Estimates for ideal, clean interfaces

La(100) [Fm-3m]/Si3N4(10-10) [P31c] stack by surrogate r2SCAN+rVV10 (remark: this method failed a lab check: work of separation) -> work of separation 2.96 J m⁻²